Estimated by a model fitted to DFT

1. wurtzite GaN, nearest-neighbour configuration of one C atom in an interstitial position and a single Li atom replacing Ga: ML-HSE06 (remark: shallow levels aren't counted) (+2/+1) level measured from the valence band maximum 0.42 eV